Estimated by a model fitted to DFT

| Crystal | Theory | Remark | Result |
|---|---|---|---|
| ZrSi (111) on top of TbTe (100) | ML-r²SCAN+rVV10 | - | ideal work of separation (W_sep) 1.2 J/m² |
| CaMg2N2 (0001) on top of Y2SiO5 (10-1) | ML-r²SCAN+rVV10 | - | ideal work of separation (W_sep) 1.4 J/m² |
| ZrRu (100) on top of Ge (110) | ML-r²SCAN+rVV10 | this method failed a lab check: work of separation | ideal work of separation (W_sep) 4.2 J/m² |
| P21/c ZrO2(110) on R-3m GaGeTe(0001) | ML-r²SCAN+rVV10 | - | ideal work of separation (W_sep) 0.4 J/m² |
| R-3c Zr3O(0001) on P-62m Pd2Ge(11-21) | ML-r²SCAN+rVV10 | - | ideal work of separation (W_sep) 3.8 J/m² |
| B13C2 (01-12) on top of Ba3P4 (110) | ML-r²SCAN+rVV10 | this method failed a lab check: work of separation | ideal work of separation (W_sep) 1.5 J/m² |
| TiC (100) on top of ZrGe2 (010) | ML-r²SCAN+rVV10 | - | ideal work of separation (W_sep) 2.3 J/m² |
| P-3m1 Ba5Ta4O15(0001) on R-3m Al4C3(0001) | ML-r²SCAN+rVV10 | - | ideal work of separation (W_sep) 0.7 J/m² |
| CaSb2O6 (10-12) on top of CaGeN2 (110) | ML-r²SCAN+rVV10 | - | ideal work of separation (W_sep) 1.8 J/m² |
| WSi2 (001) on top of BaSi2O5 (100) | ML-r²SCAN+rVV10 | this method failed a lab check: work of separation | ideal work of separation (W_sep) 0.3 J/m² |
| Tm2O2S (0001) on top of WSe2 (0001) | ML-r²SCAN+rVV10 | - | ideal work of separation (W_sep) 0.4 J/m² |
| Ru (10-11) on top of Cu3Au (111) | ML-r²SCAN+rVV10 | - | ideal work of separation (W_sep) 3.8 J/m² |
| Ir3Ge7 (110) on top of cubic CsPbBr3 (110) | ML-r²SCAN+rVV10 | this method failed a lab check: work of separation | ideal work of separation (W_sep) 0.8 J/m² |
| W (110)/Ni2Si (101) | ML-r²SCAN+rVV10 | this method has passed no lab check, and failed one on pairs that react | separation work 4.8 J/m² |
| Pnnm CuSe2(001) on P-3m1 ThCu2P2(10-11) | ML-r²SCAN+rVV10 | this method failed a lab check: work of separation | ideal work of separation (W_sep) 1.1 J/m² |
| BaMoO3 (100) on top of ScPtSb (100) | ML-r²SCAN+rVV10 | this method failed a lab check: work of separation | ideal work of separation (W_sep) 1.3 J/m² |
| V2GaC (0001) on top of DyNiSb (110) | ML-r²SCAN+rVV10 | this method failed a lab check: work of separation | ideal work of separation (W_sep) 3.2 J/m² |
| CoSi2 (111) on top of MgPdF6 (0001) | ML-r²SCAN+rVV10 | this method failed a lab check: work of separation | ideal work of separation (W_sep) 3.7 J/m² |
| Ag3PS4 (010) on top of AlP (111)B | ML-r²SCAN+rVV10 | - | ideal work of separation (W_sep) 0.5 J/m² |
| TaSi2 (10-10) on top of PtSn2 (110) | ML-r²SCAN+rVV10 | - | ideal work of separation (W_sep) 2.3 J/m² |
| CaZn2P2 (10-11) on top of tetragonal PbTiO3 (100) | ML-r²SCAN+rVV10 | - | ideal work of separation (W_sep) 1.2 J/m² |
| SiTe2 (0001) on top of Zr5Si3 (10-10) | ML-r²SCAN+rVV10 | - | ideal work of separation (W_sep) 2.7 J/m² |
| ZnO (10-10) on top of NaI (100) | ML-r²SCAN+rVV10 | - | ideal work of separation (W_sep) 0.5 J/m² |
| Fm-3m BaO(100) on C2/m In2Si2O7(110) | ML-r²SCAN+rVV10 | - | ideal work of separation (W_sep) 1.2 J/m² |